Surrogate-model predictions

Formula & Method & Remark & Interfacial work of separation [J/m2] \\
\hline
hexagonal Zr(10-11) on orthorhombic Ag$_3$Sn(021) & estimated r2SCAN+rVV10 & - & 2.85 \\
rhombohedral Fe$_2$O$_3$(10-11) on orthorhombic Ca$_2$Ge(001) & estimated r2SCAN+rVV10 & - & 2.58 \\
Re(0001)/B-terminated TiB$_2$(0001) & estimated r2SCAN+rVV10 & this method has passed no lab check, and failed one on pairs that react & 5.52 \\
orthorhombic NiGe(101) on tetragonal CaGeN$_2$(110) & estimated r2SCAN+rVV10 & this method failed a lab check: work of separation & 2.05 \\
tetragonal TaNi$_2$(112) on cubic Bi$_{12}$SiO$_{20}$(100) & estimated r2SCAN+rVV10 & this method failed a lab check: work of separation & 2.55 \\
Pm-3m YPt3(111) on P-3m1 CaI2(0001) & estimated r2SCAN+rVV10 & this method failed a lab check: work of separation & 0.45 \\
Fm-3m Th(111) on P21/m TiS3(001) & estimated r2SCAN+rVV10 & this method failed a lab check: work of separation & 2.28 \\
cubic NaBr(110) on tetragonal LaCuOS(102) & estimated r2SCAN+rVV10 & - & 0.63 \\
hexagonal Tm(0001) on orthorhombic NiSb$_2$(010) & estimated r2SCAN+rVV10 & - & 2.84 \\
hexagonal AlTi$_4$N$_3$(0001) on hexagonal MgMoN$_2$(10-10) & estimated r2SCAN+rVV10 & this method failed a lab check: work of separation & 2.36 \\
cubic CoSi$_2$(110) on trigonal MgO$_2$H$_2$(0001) & estimated r2SCAN+rVV10 & this method failed a lab check: work of separation & 0.42 \\
monoclinic TaSe$_3$(10-1) on cubic LiI(110) & estimated r2SCAN+rVV10 & this method failed a lab check: work of separation & 0.2 \\
hexagonal WSe$_2$(0001) on orthorhombic LaRhO$_3$(001) & estimated r2SCAN+rVV10 & - & 0.41 \\
hexagonal LaCu$_2$(10-11) on tetragonal YB$_4$(110) & estimated r2SCAN+rVV10 & - & 3.22 \\
Pm-3m Ti3InN(100) on P4/mmm Sr2Nb5O9(001) & estimated r2SCAN+rVV10 & - & 3.51 \\
cubic BaZrO$_3$(110) on orthorhombic SnS(100) & estimated r2SCAN+rVV10 & - & 0.48 \\